Task: estimate the ML-r2SCAN+rVV10 with HSE06 band edges result for tetragonal TiAl (110) on trirutile MgSb₂O₆ (101), fit 3 (remark: this method failed a lab check).
Answer: electron barrier -0.2 eV

Q: What does ML-HSE give for the AgMgPS₄ (100) surface (Pc, #7) (from the bulk band edges)?
A: The ionization energy is 7.0 eV.

Q: What does ML-r²SCAN give for the ZnSnN₂ (110) surface (I-42d, #122)?
A: The ionization energy is 5.6 eV.

Task: estimate the ML-r²SCAN result for InMoF4 (C2/c) (remark: without LO-TO splitting).
Answer: highest zone-center phonon 523 cm⁻¹

Task: estimate the ML-r²SCAN result for Ba₈Nd₁₀O₅(BO₃)₁₂ (P-1, #2).
Answer: electron effective mass 2.2 electron masses

Task: estimate the ML-HSE result for Zn₁₁Sb₄Se₆ (Pmmm, #47).
Answer: predicted band gap 0.5 eV

Q: What does ML-r2SCAN+rVV10 give for Ge₁₅ZnTe₁₆ (Im-3m, #229)?
A: The shear modulus is 38 GPa.

Task: estimate the ML-r²SCAN result for the YGa₄ (101) surface (I4/mmm, #139).
Answer: work function 3.7 eV

Q: What does ML-r2SCAN+rVV10 with HSE06 band edges give for Y(0001) on YF3(111) (β-YF3 structure)?
A: The electron barrier is 2.6 eV.

Task: estimate the ML-r²SCAN result for LaCo₂Ga (R-3m, #166).
Answer: predicted band gap 0.0 eV

Task: estimate the ML model of the study of a defect (r2SCAN, against HSE06's band edges) result for Er vacancy in C22H24Er2O16 (P-1) (remark: further charges may be stable).
Answer: defect's formation energy in mid-gap, under the growth that favours it 4.5 eV

Task: estimate the ML-r²SCAN result for La₃Pd₂CuGe₃ (P-62m, #189).
Answer: predicted band gap 0.0 eV